# Properties predicted by machine learning

When triclinic C20H26CoF8N4Te10 (P-1) is calculated with ML-r²SCAN+rVV10, the formation energy from the elements is -0.3 eV atom⁻¹.